Surrogate-model predictions

estimated r²SCAN+rVV10 gives NbGe2 (10-11) covered by Cu (110) an interfacial work of separation of 2.9 J m⁻².

estimated r²SCAN+rVV10 predicts that TaO2 (100) covered by Fe3O4 (111) has an interfacial work of separation of 1.7 J m⁻².

estimated r²SCAN+rVV10 gives SmRh (110) covered by ErMg (110) an interfacial work of separation of 2.5 J m⁻².

estimated r²SCAN+rVV10 predicts that Ag2BaGeS4 (001) covered by Li (100) (remark: this method failed a lab check: work of separation) has an interfacial work of separation of 1.9 J m⁻².

estimated r²SCAN+rVV10 predicts that Cr (100) covered by SrSn (010) has an interfacial work of separation of 1.3 J m⁻².

estimated r²SCAN+rVV10 gives Gd3NbO7 (111) covered by Mn2Au (103) (remark: this method failed a lab check: work of separation) an interfacial work of separation of 1.8 J m⁻².

estimated r²SCAN+rVV10 gives P63/mmc Ti3AlC2(0001) on P-421m BaS3(100) (remark: this method failed a lab check: work of separation) an interfacial work of separation of 4.4 J m⁻².

estimated r²SCAN+rVV10 gives AuSn (10-11) covered by LaMg (110) an interfacial work of separation of 2.3 J m⁻².